Surrogate-model predictions

alpha-Al<sub>2</sub>O<sub>3</sub> (#167), Fe on the Al site paired with S on the O site by ML-hybrid DFT (HSE06) (remark: shallow levels aren't counted) → triple donor level (3+/2+) below E<sub>c</sub> 7.29 eV
diamond cubic Si (Fd-3m), Bi on Si's site next to Pd on Si's site by ML-hybrid DFT (HSE06) → pairing energy (neutral pair from neutral constituents, positive if bound) 0.82 eV